Estimates, from a fitted model

# ML-estimated Debye temperature [kelvins]
nickel antimonide Ni3Sb14: 220
calcium zirconium copper oxide Ca3ZrCuO6: 500
ZrCoSb0.85N0.15: 400
Al2Be3S18Si6: 390
EuPtSb0.94As0.06: 190
Ba2Sr2Mo3O10: 450
lanthanum antimonide La3Sb2: 200
TaReGe: 300